amorphous V57Pb43 oxide by ML-r2SCAN with HSE06's shift (remark: a learned potential made the glass; this method failed a lab check) → index of refraction at 633 nm 2.202
TiGe$_{2}$ (111) [Fddd]/IrO$_{2}$ (101) [P4$_{2}$/mnm] by ML-r2SCAN+rVV10 → contact potential difference Φ(film) − Φ(substrate) -0.87 eV
ScTe (P63/mmc) by ML-r2SCAN meta-GGA → vibrational energy at 0 K 25.9 meV per atom
Zr2Rh3S (P4/mmm) by ML-r2SCAN meta-GGA → intensity reflection coefficient at 450 nm 49.9 %
cubic Rb3 Sb1 (Fm$\bar{3}$m, #225), $\mathrm{Te_{Sb}}$, in the growth that favours it most by ML-r2SCAN+rVV10 with HSE06 band edges (remark: further charges may be stable) → defect formation energy of the 0 charge state for E$_{F}$ at the valence band edge 0.63 eV
hexagonal Al2 Zn17 (P6$_{3}$/mmc, #194) by ML-r2SCAN meta-GGA → elastic constant C$_{12}$ 69 GPa
monoclinic Cu1 Ir3 Pd2 Rh6 Zn3 (Pm, #6) by ML-r2SCAN meta-GGA → imaginary dielectric function ε$_{2}$ (interband only) at 2 eV 29.2
tetragonal Ba1 Ca2 F6 (I4/mmm, #139) by ML-r2SCAN meta-GGA → E-modulus 88 GPa
cubic H1 La1 (Fm$\bar{3}$m, #225) by ML-r2SCAN meta-GGA → DOS at the Fermi level 0.605 per eV per atom
trigonal Hg3 S1 Te2 (P3m1, #156) by ML-r2SCAN+rVV10 and r2SCAN → highest polar LO phonon frequency 250 cm⁻¹
monoclinic Mg3 Pt1 Sr1 (P2$_{1}$/m, #11) by ML-r2SCAN meta-GGA → average imaginary part of the interband relative permittivity (800–2500 nm) 43.3
monoclinic Ba1 La1 Mo1 O6 Re1 (Pc, #7) by ML-r2SCAN+U → magnetization 0.002 T
YTa2Ti2SbO12 (P-1) by ML-r2SCAN meta-GGA → phonon cutoff frequency 878 cm⁻¹
Ti6GaP2 (P-62m) by ML-r2SCAN meta-GGA → intensity reflection coefficient at 450 nm 44.9 %
monoclinic Ba4 Ga1 Li1 Sb4 (P2$_{1}$, #4) by ML-HSE06 hybrid DFT → estimated SOC-corrected minimum direct gap 0.85 eV
SrPtAl2 (Pm) by ML-r2SCAN meta-GGA (remark: probably metallic, and in good metals electrons carry most of the heat) → minimum lattice thermal conductivity κ$_{min}$ 0.622 W m⁻¹ K⁻¹